Estimates, from a fitted model

# ML-estimated highest Raman-active frequency [cm-1]; ML-estimated average volume per atom [Å³]; ML-estimated thermal conductivity [W/mK]; ML-estimated compression modulus [GPa]; ML-estimated formation energy [eV atom⁻¹]
rubidium tin fluoride Rb2SnF6 560 16.94 2.34 23.5 -2.97
Ba6Tm4As6O27 900 15.19 1.85 81 -2.83
TiGeO4 860 10.06 4.97 215 -2.60
barium fluoride BaF3 440 15.53 1.74 55 -3.24
AgCrSe0.06S1.94 370 18.09 0.53 69 -0.66
YPPb2O6 1100 14.85 1.38 72 -2.42
Mg0.7Fe2.3O4 690 10.39 9.8 190 -1.99
yttrium strontium nitride YSrN3 [Pnma, no. 62] 1100 15.61 3.57 91 -0.97